Learned estimates of DFT results for real and hypothetical materials (not simulated directly):

rhombohedral Co7Ni10P28Sn5 (R-3), Co_P–P_Co double antisite, charge: 0 by ML-DFT (r2SCAN) → energy to exchange two nearby atoms 2.72 eV
orthorhombic Pd2B(010)/cubic ErAuSn(110) Schottky contact by ML-r2SCAN+rVV10 with HSE06 band edges (remark: this method failed a lab check; 4f levels left out) → electron barrier 0.17 eV
orthorhombic Ag4PdPt3Y8 (Pban) by ML-DFT (r2SCAN) → bulk modulus 84 GPa
trigonal O8P2SrZr (P-3) by ML-DFT (r2SCAN) → energy of formation -3.03 eV/atom
crystalline W3TaN4 on SiO2 by ML-DFT (r2SCAN) (remark: a learned potential made the glass; this method failed a lab check) → effective work function 4.95 eV
tetragonal B2Ba3Ge4La5Y(100) surface (P4/mmm) by ML-DFT (PBEsol) → surface energy 0.66 J/m2
Rh8Ge2B3 (Pmmn) by ML-DFT (PBEsol) → phonon-limited resistivity at 300 K 63 μΩ cm
orthorhombic Al20Lu11O48Ru (F222) by ML-DFT (r2SCAN) → energy of formation -3.45 eV/atom